At the ML-RPBE level, orthorhombic InGa2 (102) (space group Pnma) shows a WF of 3.87 eV. At the ML-r2SCAN level, rhombohedral Sc2TaCo5IrRh (space group R-3m) shows an ω_p of 2.59 eV. At the ML-r2SCAN level, trigonal CuBeAlSi2Se7 (space group P3_1) shows a high-frequency dielectric constant ε_∞ (r2SCAN) of 6.44. According to ML-r2SCAN, tetragonal LiIn3P2Se2 (001) (space group P-4m2) has an IP of 4.96 eV. According to ML-r2SCAN, tetragonal MgRh4Al8 (space group I4/mmm) has a G-modulus of 73 GPa. According to ML-r2SCAN, monoclinic Rb4HfTi4MoO14 (space group P2_1/c) has an enthalpy of formation of -2.91 eV/atom. At the ML-r2SCAN+rVV10 level, Rh2SeSBr2 (space group Cm) shows a G-modulus of 22.4 GPa. At the ML-r2SCAN level, monoclinic Ca2Ag2Al (space group C2/m) shows an electrical resistivity at 300 K of 31.1 μΩ-cm. According to ML-r2SCAN+rVV10, indium gallium aluminum oxide glass (Ga/(In+Ga+Al) = 0.27, Al/(In+Ga+Al) = 0.19) (remark: a learned potential made the glass) has an energy of formation from the elements of -2.11 eV/atom. According to ML-RPBE, tetragonal LuB4 (201) (space group P4/mbm) has an E_ads(H) from RPBE of -0.92 eV. At the ML-HSE06+SOC level, the interface of GaPSb (Sb fraction 0.8125) with AlAsP (P fraction 0.5625) grown on In0.25Al0.75P(001) (remark: this method failed a lab check) shows a conduction band discontinuity ΔE_c (positive if higher in AlAs0.4375P0.5625) of -0.23 eV. According to ML-r2SCAN+rVV10, orthorhombic HgBa2Te3 (space group Cmc2_1) has a bulk modulus K of 29.8 GPa.